Surrogate-model predictions

ML-estimated r2SCAN+rVV10 gives P6_3/mmc Ti2GaN(0001)/Fm-3m NiSi2(110) an ideal work of separation of 4.3 J m⁻².